A fitted model's guesses for real and hypothetical materials (not first-principles results).

Formula	Space group	Theory	Plasma frequency [eV]
tetragonal PtNiZn₂	I4/mmm	ML-r2SCAN meta-GGA	6.7
tetragonal Ir₃AgGa₁₂In₂	I4mm	ML-r2SCAN meta-GGA	3.8